Surrogate-model predictions

Cu3Ge(001)/Na3P(10-10) interface | ML-estimated r²SCAN+rVV10 (remark: this method failed a lab check: work of separation) | interfacial work of separation: 0.97 J/m^2
Zr3Ge(100)/cubic ZnS(100) interface | ML-estimated r²SCAN+rVV10 (remark: this method failed a lab check: work of separation) | interfacial work of separation: 2.36 J/m^2
Ti2GaC(0001)/ScPd3(110) interface | ML-estimated r²SCAN+rVV10 | interfacial work of separation: 4.43 J/m^2
AuSn(10-10)/BaF2(111) interface | ML-estimated r²SCAN+rVV10 (remark: this method failed a lab check: work of separation) | interfacial work of separation: 0.3 J/m^2
Ti3AlC2(0001)/Ti6Ge5(110) interface | ML-estimated r²SCAN+rVV10 | interfacial work of separation: 4.02 J/m^2
Pt(001) on BeO(11−20) (wurtzite structure) | ML-estimated r²SCAN+rVV10 (remark: this method failed a lab check: a work of adhesion's change between two substrates) | interfacial work of separation: 0.82 J/m^2
Ti5Al2C3(0001)/Zr(0001) interface | ML-estimated r²SCAN+rVV10 | interfacial work of separation: 3.73 J/m^2
NiMnSb(100)/LaRh(010) interface | ML-estimated r²SCAN+rVV10 | interfacial work of separation: 2.82 J/m^2
HfN(100)/Y6WO12(01-12) interface | ML-estimated r²SCAN+rVV10 (remark: this method failed a lab check: work of separation) | interfacial work of separation: 1.76 J/m^2
Co2AlSi2(11-20)/Tl2PtCl6(100) interface | ML-estimated r²SCAN+rVV10 (remark: this method failed a lab check: work of separation) | interfacial work of separation: 0.51 J/m^2
Be(10-10)/Ir4Si5(001) interface | ML-estimated r²SCAN+rVV10 | interfacial work of separation: 3.41 J/m^2
Ta(110)/BaSrTi2O6(100) [perovskite (110)] interface | ML-estimated r²SCAN+rVV10 (remark: this method failed a lab check: work of separation) | interfacial work of separation: 2.24 J/m^2
C2/m CuAl(10-1) on P6/mmm YCo5(10-10) | ML-estimated r²SCAN+rVV10 | interfacial work of separation: 4.61 J/m^2
LaMg3(110)/TaAs(001) interface | ML-estimated r²SCAN+rVV10 | interfacial work of separation: 2.99 J/m^2
K2MgH4(001)/ZnSnAs2(110) interface | ML-estimated r²SCAN+rVV10 | interfacial work of separation: 0.44 J/m^2
Ba(110) on top of InTaO4(−111) | ML-estimated r²SCAN+rVV10 (remark: this method failed a lab check: a work of adhesion's change between two substrates) | interfacial work of separation: 2.38 J/m^2
Pm-3m NiAl(110) on Im-3m Na(100) | ML-estimated r²SCAN+rVV10 | interfacial work of separation: 1.24 J/m^2